Surrogate-model predictions

{"formula": "zinc-blende ZnS", "case": "Zn-vacancy-assisted migration of Zn-site Mo, charge state -1", "xc": "surrogate HSE06", "migration barrier [eV]": 1.75}
{"formula": "wurtzite GaN", "case": "Y incorporated on the Ga sublattice next to a Ga monovacancy (Y_Ga–V_Ga)", "xc": "ML-HSE06", "remark": "shallow levels aren't counted", "transition level above valence band (-1/-2) [eV]": 1.8}
{"formula": "monoclinic ZrO2", "sg": "No. 14", "case": "H interstitial next to interstitial Zr (H_i–Zr_i)", "xc": "ML-predicted HSE06", "binding energy (positive if they attract) (H_i(+1) + Zr_i(+2) → H_i–Zr_i(+3)) [eV]": 0.49}
{"formula": "cubic GaAs", "case": "Fe incorporated on the Ga sublattice next to the Cl interstitial (Fe_Ga–Cl_i)", "xc": "surrogate HSE06", "binding energy (positive if they attract) (Fermi level at the valence band's top) [eV]": 0.45}
{"formula": "CaF2", "sg": "Fm-3m", "case": "vacancy of F next to interstitial O", "xc": "ML-estimated HSE06", "binding energy (positive if they attract) (v_F(+1) + O_i(0) → v_F–O_i(+1)) [eV]": 0.6}
{"formula": "θ-Al2O3", "sg": "C2/m", "case": "Ca on Al's site next to Nb on Al's site", "xc": "surrogate HSE06", "binding energy (positive if they attract) (Ca_Al(-1) + Nb_Al(+1) → Ca_Al–Nb_Al(0)) [eV]": 0.65}
{"formula": "cubic Sc2O3", "sg": "No. 206", "case": "In incorporated on the Sc sublattice next to the vanadium interstitial", "xc": "ML-predicted HSE06", "binding energy (positive if they attract) (In_Sc(0) + vanadium_i(0) → In_Sc–vanadium_i(0)) [eV]": 0.4}
{"formula": "ZnSe", "sg": "F-43m", "case": "Pd migration by the interstitial mechanism, zinc-blende, charge +1", "xc": "ML-estimated r2SCAN", "migration barrier [eV]": 0.24}
{"formula": "rutile SnO2", "case": "Ge hopping between interstitial positions, charge state +4", "xc": "ML-predicted HSE06", "migration barrier [eV]": 0.44}
{"formula": "rutile TiO2", "case": "P incorporated on the O sublattice next to the N interstitial (P_O–N_i)", "xc": "ML-predicted HSE06", "binding energy (positive if they attract) (between neutral defects) [eV]": 1.32}
{"formula": "cuprite Cu2O", "case": "Ga incorporated on the O sublattice next to Na incorporated on the Cu sublattice (Ga_O–Na_Cu)", "xc": "ML-estimated HSE06", "binding energy (positive if they attract) (Ga_O(+1) + Na_Cu(0) → Ga_O–Na_Cu(+1)) [eV]": 0.25}
{"formula": "C", "sg": "Fd-3m", "case": "Sc on C's site next to interstitial H", "xc": "estimated HSE06", "binding energy (positive if they attract) (between neutral defects) [eV]": 3.27}